1. BaNiP$_2$O$_7$ (P-1, No. 2), (-211) surface plane: ML-r2SCAN+D4 ionization energy 6.52 eV
2. Ca$_3$GeO (R-3m, No. 166), (10-14) surface plane: ML-r2SCAN ionization energy 1.96 eV